# Properties predicted by machine learning

Calculations on a V_Zr (q = 0) center in ZrCa₂Se₄ [P2₁/m] (Zr-rich limit) with ML-r²SCAN+rVV10 yield a formation energy of 6.3 eV.